formula, space group, method, result
rhombohedral CuMg3Sc2, #166, ML-r²SCAN, ρ(300 K) 22 μΩ cm
TiRh2Tl8, Immm, ML-r²SCAN, intraband plasma frequency 3.0 eV